Within an ML model of a dielectric-dependent hybrid + SOC, the Ca0.5Pb0.5Zr0.5Hf0.5O3/potassium tantalate heterojunction on LaInO3(001) (remark: this method failed a lab check) is found to have a hole barrier from the first layer into the second of 0.79 eV.

KHoO2 (R-3m) (T/K = 300) was studied in ML-r²SCAN, where its isotopically pure lattice thermal conductivity equals 9.4 W/(m K).